Estimated by a model fitted to DFT

1. R-3m Bi4Se3(0001) on Pnma NiSi(111): surrogate r2SCAN+rVV10 work of separation 1.32 J/m²
2. cubic silver chloride (110) on a cubic zinc selenide (110) substrate: surrogate r2SCAN+rVV10 work of separation 0.96 J/m²
3. orthorhombic Ir2Si(001) on a cubic MgAu(111) substrate: surrogate r2SCAN+rVV10 work of separation 3.06 J/m²
4. cubic indium phosphide (111)A on a trigonal lanthanum oxysulfide (0001) substrate: surrogate r2SCAN+rVV10 work of separation 1.08 J/m²
5. vanadium(110) on a sodium chloride (110) substrate: surrogate r2SCAN+rVV10 (remark: this method failed a lab check: a work of adhesion's change between two substrates) work of separation 0.76 J/m²
6. F-43m GaSb(110) on R-3 Ba2BiSbO6(10-14): surrogate r2SCAN+rVV10 work of separation 0.9 J/m²
7. Fm-3m LaSe(100) on Fm-3m GdSb(100): surrogate r2SCAN+rVV10 work of separation 1.69 J/m²
8. tetragonal dicobalt boride (211) on a trigonal ditantalum nitride (10-10) substrate: surrogate r2SCAN+rVV10 work of separation 4.23 J/m²
9. orthorhombic SrNbO3(010) on a cubic iron(II,III) oxide (100) substrate: surrogate r2SCAN+rVV10 work of separation 2.91 J/m²
10. orthorhombic YGe3(010) on a cubic SrHg(100) substrate: surrogate r2SCAN+rVV10 work of separation 2.32 J/m²
11. cubic platinum(111) on a hexagonal tantalum disilicide (10-10) substrate: surrogate r2SCAN+rVV10 work of separation 4.69 J/m²
12. orthorhombic SrSn(111) on a rhombohedral calcium stannate (10-14) substrate: surrogate r2SCAN+rVV10 (remark: this method failed a lab check: work of separation) work of separation 1.14 J/m²
13. cubic ScRh3(100) on a cubic VTc(100) substrate: surrogate r2SCAN+rVV10 work of separation 5.75 J/m²
14. cubic MgAu(100) on a tetragonal cobalt distannide (100) substrate: surrogate r2SCAN+rVV10 work of separation 1.84 J/m²
15. cubic palladium(111) on a cubic aluminum arsenide (100) substrate: surrogate r2SCAN+rVV10 (remark: this method failed a lab check: work of separation) work of separation 3.24 J/m²
16. orthorhombic dinickel silicide (001) on a trigonal zirconium disulfide (0001) substrate: surrogate r2SCAN+rVV10 (remark: this method failed a lab check: work of separation) work of separation 1.07 J/m²
17. Fm-3m ThO2(110) on P-4m2 AlInP2(001) [zincblende (100)]: surrogate r2SCAN+rVV10 work of separation 1.24 J/m²
18. hexagonal ruthenium(10-11) on a tetragonal pentatungsten trisilicide (101) substrate: surrogate r2SCAN+rVV10 work of separation 5.37 J/m²
19. orthorhombic YGe(111) on a hexagonal PtSn(10-10) substrate: surrogate r2SCAN+rVV10 work of separation 1.62 J/m²
20. hexagonal iron monostannide (20-21) on a monoclinic barium bismuthate (10-1) substrate: surrogate r2SCAN+rVV10 (remark: this method failed a lab check: work of separation) work of separation 2.19 J/m²
21. tungsten(100) [Im-3m] on a rhombohedral Mo3Te4(10-11) substrate: surrogate r2SCAN+rVV10 work of separation 2.63 J/m²
22. lanthanum(111) on a ruthenium dioxide (110) substrate: surrogate r2SCAN+rVV10 (remark: this method has passed no lab check, and failed one on pairs that react) work of separation 4.7 J/m²
23. I41/amd TaBO4(110) on I4/mmm Ba3In2O6(001): surrogate r2SCAN+rVV10 work of separation 1 J/m²
24. cubic CuAu3(111) on an orthorhombic strontium pyroniobate (010) substrate: surrogate r2SCAN+rVV10 (remark: this method failed a lab check: work of separation) work of separation 0.56 J/m²
25. tantalum nitride (10-10) [P-62m] on an orthorhombic ZrPtGe(001) substrate: surrogate r2SCAN+rVV10 work of separation 3.4 J/m²
26. trigonal Ti3O(10-11) on a tetragonal CoPt(001) substrate: surrogate r2SCAN+rVV10 work of separation 5.06 J/m²
27. cubic yttrium dodecaboride (110) on an orthorhombic Sr2GeSe4(010) substrate: surrogate r2SCAN+rVV10 (remark: this method failed a lab check: work of separation) work of separation 1.44 J/m²
28. tetragonal cobalt(II) fluoride (101) on a trigonal tellurium(10-10) substrate: surrogate r2SCAN+rVV10 work of separation 0.31 J/m²
29. cubic HoHg(111) on a tetragonal Hf2Ge(101) substrate: surrogate r2SCAN+rVV10 work of separation 2.66 J/m²
30. rhombohedral barium hexafluorostannate (01-12) on a monoclinic yttrium tantalate (001) substrate: surrogate r2SCAN+rVV10 work of separation 0.92 J/m²
31. cubic aluminum(110) on a cubic lanthanum oxide (110) substrate: surrogate r2SCAN+rVV10 (remark: this method failed a lab check: work of separation) work of separation 1.58 J/m²
32. tetragonal tin monoxide (001) on a rhombohedral copper indium oxide (11-20) substrate: surrogate r2SCAN+rVV10 work of separation 0.61 J/m²